Neural-network predictions for known or invented materials (not simulated directly)

CaNiAs2 (Cmcm, No. 63) | ML-r2SCAN | real relative permittivity (n² − k²) at 633 nm: -2.0
LaZnGaTeRh2 (P4/mmm, No. 123) | ML-r2SCAN | real relative permittivity (n² − k²) at 633 nm: 4.7
In2VB2 (P4/mbm, No. 127) | ML-r2SCAN | real relative permittivity (n² − k²) at 633 nm: 3.1
SrLa6GaIr12 (P6/mmm) | ML-r2SCAN | real relative permittivity (n² − k²) at 633 nm: -1.3